Machine-learning estimates, not calculations

crystal & method & remark & work of separation [J/m²] \\
\hline
Au2O3(110) [Fdd2]/BaZnF4(010) [Cmc2_1] & ML-r2SCAN+rVV10 & - & 1.1 \\
ZrTe3(001) [P2_1/m]/Lu2Ti2O7(110) [Fd-3m] & ML-r2SCAN+rVV10 & this method failed a lab check: work of separation & 0.3 \\
Pt(111) [Fm-3m]/OsSi(100) [P2_13] & ML-r2SCAN+rVV10 & this method failed a lab check: work of separation & 4.4 \\
NbN(100) [Fm-3m]/Er(10-10) [P6_3/mmc] & ML-r2SCAN+rVV10 & - & 2.88 \\
Ti5Si3(10-10) [P6_3/mcm]/MoO2(101) [P4_2/mnm] & ML-r2SCAN+rVV10 & - & 3.95 \\
Pm-3m NbO(100) on I-42d MgSiAs2(101) & ML-r2SCAN+rVV10 & this method failed a lab check: work of separation & 2.4 \\
YB12(110) [Fm-3m]/PbTi3O7(100) [P2_1/m] & ML-r2SCAN+rVV10 & this method failed a lab check: work of separation & 1.2 \\
ScGe(111) [Cmcm]/NbSi2(0001) [P6_222] & ML-r2SCAN+rVV10 & - & 2.58 \\
Ce(111) on BaO(001) (rock salt structure) & ML-r2SCAN+rVV10 & this method failed a lab check: a work of adhesion's change between two substrates & 1.31 \\
Gd2BiO2(001) [I4/mmm]/TlBr(110) [Pm-3m] & ML-r2SCAN+rVV10 & this method failed a lab check: work of separation & 1.58 \\
TaNi3(100) [Pmmn]/Fe2B(101) [I4/mcm] & ML-r2SCAN+rVV10 & - & 4.35 \\
YPt3(100) [Pm-3m]/Ca3PN(100) [Pm-3m] & ML-r2SCAN+rVV10 & this method failed a lab check: work of separation & 2.67 \\
CoSn2(100) [I4/mcm]/TiIr3(110) [Pm-3m] & ML-r2SCAN+rVV10 & - & 3.33 \\
Rh(111) on top of ZnGa2O4(001) & ML-r2SCAN+rVV10 & this method failed a lab check: a work of adhesion's change between two substrates & 1.43 \\
P-3m1 ZrTe2(0001) on P4/mbm RbAlF4(100) & ML-r2SCAN+rVV10 & this method failed a lab check: work of separation & 0.2 \\
Ir2Si(001) [Pnma]/RbCaF3(110) [Pm-3m] & ML-r2SCAN+rVV10 & this method failed a lab check: work of separation & 0.68 \\
ScAl3C3(0001) [P6_3/mmc]/Si(111) [Fd-3m] & ML-r2SCAN+rVV10 & - & 1.89 \\
Pm-3m MgAg(100) on Fm-3m Co(100) & ML-r2SCAN+rVV10 & - & 2.52 \\
SnSe2(0001) [P-3m1]/LiF(100) [Fm-3m] & ML-r2SCAN+rVV10 & - & 0.23 \\
HfSi(110) [Pnma]/CoPt(001) [P4/mmm] & ML-r2SCAN+rVV10 & - & 4.59 \\
W(110) [Im-3m]/Ba2TiO4(10-1) [P2_1/c] & ML-r2SCAN+rVV10 & this method failed a lab check: work of separation & 1.55 \\
Ta(111) [Im-3m]/MoS2(0001) [P6_3/mmc] & ML-r2SCAN+rVV10 & this method failed a lab check: work of separation & 1.69 \\
Zr3Si(100) [P4_2/n]/RuS2(100) [Pa-3] & ML-r2SCAN+rVV10 & this method failed a lab check: work of separation & 3.4 \\
TiSe2(0001) [P-3m1]/KAuO2(001) [Pmmm] & ML-r2SCAN+rVV10 & this method failed a lab check: work of separation & 0.33 \\